Within ML-r2SCAN+rVV10, a Pbam Y4C5(010)/Fm-3m Cu(100) junction, fit 2 is found to have a work function of the film minus that of the substrate of -1.5 eV.